Learned estimates of DFT results:

formula & space group & system & theory & net magnetic moment change Δμ [μ_B] \\
\hline
SrMg3O7 & Pnma & neutral O vacancy, O-rich & ML-r2SCAN+U & -0.02 \\
tetragonal Zn2GeSiP4 & I-4 & neutral phosphorus vacancy, P-rich chemical potentials & ML-r2SCAN & 1.01 \\
orthorhombic ZrRhS4 & Imm2 & neutral zirconium vacancy, Zr-rich chemical potentials & ML-r2SCAN+rVV10 & 0.00 \\
monoclinic HgZn2S3 & Cc & neutral zinc vacancy, Zn-rich chemical potentials & ML-r2SCAN+rVV10 & 0.00 \\
Y3TaO7 & Cmcm & neutral Ta vacancy, Ta-rich & ML-r2SCAN & 1.25 \\
triclinic BaTiSi15As10N12 & P-1 & neutral arsenic vacancy, As-rich chemical potentials & ML-r2SCAN & 0.77 \\
tetragonal CoO2 & P4/ncc & neutral oxygen vacancy, O-rich chemical potentials & ML-r2SCAN+U & 0.06 \\
hexagonal Fe2AlSn & P63/mmc & neutral iron vacancy, Fe-rich chemical potentials & ML-r2SCAN & -0.31 \\
tetragonal Al4GeSb2Te & I-42m & neutral tellurium vacancy, Te-rich chemical potentials & ML-r2SCAN+rVV10 & 0.00 \\
tetragonal Zr4Fe2O5 & P4/mmm & neutral oxygen vacancy, O-rich chemical potentials & ML-r2SCAN & 0.00 \\
hexagonal Si2AlN & P63/mmc & neutral nitrogen vacancy, N-rich chemical potentials & ML-r2SCAN & 0.02 \\
monoclinic La4NiGe2 & P21/m & neutral lanthanum vacancy, La-rich chemical potentials & ML-r2SCAN & -0.48 \\
tetragonal CdPo3Se4 & P-4m2 & neutral selenium vacancy, Se-rich chemical potentials & ML-r2SCAN+rVV10 & 0.00 \\
hexagonal W2OS3 & P-6m2 & neutral tungsten vacancy, W-rich chemical potentials & ML-r2SCAN+rVV10 & 0.01 \\
orthorhombic CaCr2O4 & Ima2 & neutral chromium vacancy, Cr-rich chemical potentials & ML-r2SCAN+U & 1.80 \\
rhombohedral Ca3WO6 & R-3 & neutral tungsten vacancy, W-rich chemical potentials & ML-r2SCAN & 0.39 \\